Compound & Symmetry & System & Method & IP [eV] \\
\hline
MgTiAs2O6 & P3m1 & (11-20) surface & ML-r2SCAN & 6.56 \\